Machine-learning estimates, not calculations

| compound | theory | remark | work of interfacial separation [J m⁻²] |
|---|---|---|---|
| FeNi(001) grown on CaMg2Bi2(10-11) | estimated r²SCAN+rVV10 | this method failed a lab check: work of separation | 1.12 |